Surrogate-model predictions

corundum (alumina), Al-site Sc paired with Al-site Li / ML-estimated HSE (remark: shallow levels aren't counted) / charge-state transition level (+/0) referenced to the VBM: 0.73 eV
HfO2 (space group Pca21), F on O's site next to Na on Hf's site / ML-predicted HSE (remark: shallow levels aren't counted) / charge-state transition level (+/0) referenced to the VBM: 0.78 eV
3C-silicon carbide (space group F-43m, cubic), N interstitial paired with Si-site B / surrogate HSE (remark: shallow levels aren't counted) / charge-state transition level (+/0) referenced to the VBM: 0.88 eV
bixbyite In2O3 (space group Ia-3), Cd on In's site next to Zr on In's site / estimated HSE (remark: shallow levels aren't counted) / charge-state transition level (+/0) referenced to the VBM: 0.42 eV